Crystal; Symmetry; Theory; Result
Ca7Sc2In35MoPd14; Cmce; ML-DFT-r2SCAN; interband ε2 (2 eV) 23.4
CoYMgS4; Imma; ML-DFT-HSE06; birefringence 0.152